Estimated by a model fitted to DFT

With ML-r²SCAN+rVV10, we obtain for bcc Na(111)/cubic CoSi2(111) a work of separation W_sep of 1.65 J/m².